Machine-learning estimates, not calculations

Q: What does estimated r2SCAN+rVV10 give for cubic Sr3SnO(100) covered by pyrochlore Bi2Ir2O7(111)?
A: The interface separation energy is 2.88 J m⁻².

Task: estimate the estimated r2SCAN+rVV10 result for cubic MgPd(110) covered by CsCl-type NdHg(110).
Answer: interface separation energy 2.01 J m⁻²

Q: What does estimated r2SCAN+rVV10 give for antiperovskite Ti3InN(100) covered by α-V3S(110)?
A: The interface separation energy is 3.33 J m⁻².

Q: What does estimated r2SCAN+rVV10 give for tetragonal SrS2(100) covered by fcc Pd(100) (remark: this method failed a lab check: work of separation)?
A: The interface separation energy is 2.12 J m⁻².

Task: estimate the estimated r2SCAN+rVV10 result for orthorhombic CaH2(100) covered by SiO2(001) [P41212].
Answer: interface separation energy 2.22 J m⁻²

Q: What does estimated r2SCAN+rVV10 give for orthorhombic perovskite-type YAlO3(010) with a Pt(111) overlayer (remark: this method failed a lab check: a work of adhesion's change between two substrates)?
A: The work of interfacial separation per unit area is 1.98 J m⁻².

Task: estimate the estimated r2SCAN+rVV10 result for α-BaCu2S2(001) covered by tetragonal LaCuOSe(101).
Answer: interface separation energy 1.4 J m⁻²

Task: estimate the estimated r2SCAN+rVV10 result for cubic ZnS(110) covered by cubic RuAl(100) (remark: this method failed a lab check: work of separation).
Answer: interface separation energy 2.71 J m⁻²

Q: What does estimated r2SCAN+rVV10 give for trigonal SnSe2(0001) covered by cubic SiC2N4(110)?
A: The interface separation energy is 0.11 J m⁻².

Task: estimate the estimated r2SCAN+rVV10 result for CsCl-type SmRh(111) covered by cubic RuAl(111).
Answer: interface separation energy 4.18 J m⁻²

Task: estimate the estimated r2SCAN+rVV10 result for orthorhombic PtSi(011) covered by α-Pt2Si(100).
Answer: interface separation energy 2.58 J m⁻²

Task: estimate the estimated r2SCAN+rVV10 result for F-43m ZnS(111)B on P-6m2 GaSe(0001).
Answer: interface separation energy 0.31 J m⁻²

Task: estimate the estimated r2SCAN+rVV10 result for β-Mn-type Mo3Al2C(100) covered by hexagonal Ti(0001).
Answer: interface separation energy 5.28 J m⁻²

Task: estimate the estimated r2SCAN+rVV10 result for Im-3m Li(100) on Pmc21 ScAlN2(010) [wurtzite (10-10)] (remark: this method failed a lab check: work of separation).
Answer: interface separation energy 1.59 J m⁻²

Q: What does estimated r2SCAN+rVV10 give for orthorhombic RuGa2(001) covered by ilmenite-type CaSnO3(0001)?
A: The interface separation energy is 0.73 J m⁻².

Q: What does estimated r2SCAN+rVV10 give for kagome CoSn(0001) covered by WC-type ZrTe(10-10)?
A: The interface separation energy is 1.22 J m⁻².

Task: estimate the estimated r2SCAN+rVV10 result for hexagonal BaAg5(0001) covered by rhombohedral SrSn2As2(0001).
Answer: interface separation energy 1.02 J m⁻²

Task: estimate the estimated r2SCAN+rVV10 result for orthorhombic ZnSiN2(010) covered by rhombohedral NdAlO3(10-14).
Answer: interface separation energy 2.05 J m⁻²

Q: What does estimated r2SCAN+rVV10 give for rhombohedral CdCN2(01-12) covered by hexagonal BN(0001)?
A: The interface separation energy is 0.42 J m⁻².

Task: estimate the estimated r2SCAN+rVV10 result for P63/mmc Ti3Al(0001) on I4/mcm Ta5Si3(110).
Answer: interface separation energy 4.38 J m⁻²

Task: estimate the estimated r2SCAN+rVV10 result for tetragonal AlGaAs2(112) [zincblende (110)] covered by cubic GaAs(110).
Answer: interface separation energy 1.79 J m⁻²

Task: estimate the estimated r2SCAN+rVV10 result for rhombohedral MgAl2Se4(0001) covered by hexagonal Ti2InN(0001) (remark: this method failed a lab check: work of separation).
Answer: interface separation energy 1.28 J m⁻²

Q: What does estimated r2SCAN+rVV10 give for tetragonal Ba2OTe(001) covered by tetragonal VNi3(001) (remark: this method failed a lab check: work of separation)?
A: The interface separation energy is 1.11 J m⁻².

Q: What does estimated r2SCAN+rVV10 give for Ga2O3(0001) (corundum type) with a CuAu(101) overlayer (remark: this method failed a lab check: a work of adhesion's change between two substrates)?
A: The work of interfacial separation per unit area is 1.16 J m⁻².

Q: What does estimated r2SCAN+rVV10 give for cubic CeO2(111) covered by tetragonal SnO2(100)?
A: The interface separation energy is 1.5 J m⁻².

Task: estimate the estimated r2SCAN+rVV10 result for tetragonal ZrH2(101) covered by tetragonal TaP(101).
Answer: interface separation energy 2.68 J m⁻²

Task: estimate the estimated r2SCAN+rVV10 result for rhombohedral MgCN2(01-12) covered by C40 TaGe2(10-11) (remark: this method failed a lab check: work of separation).
Answer: interface separation energy 0.6 J m⁻²

Task: estimate the estimated r2SCAN+rVV10 result for rhombohedral NiS(11-20) covered by cementite-type Cr3C(001).
Answer: interface separation energy 4.07 J m⁻²

Task: estimate the estimated r2SCAN+rVV10 result for P4/mmm TiAlN2(110) [rock salt (100)] on Pm-3m PbTiO3(110) (remark: this method failed a lab check: work of separation).
Answer: interface separation energy 1.57 J m⁻²

Task: estimate the estimated r2SCAN+rVV10 result for Mo(110) on LaInO3(001) (orthorhombic perovskite structure) (remark: this method failed a lab check: a work of adhesion's change between two substrates).
Answer: work of interfacial separation per unit area 2.58 J m⁻²

Task: estimate the estimated r2SCAN+rVV10 result for α-W(110) covered by rhombohedral Pt2Te3(0001).
Answer: interface separation energy 2.02 J m⁻²

Task: estimate the estimated r2SCAN+rVV10 result for orthorhombic TiSi(210) covered by orthorhombic TaNi3(010).
Answer: interface separation energy 4.29 J m⁻²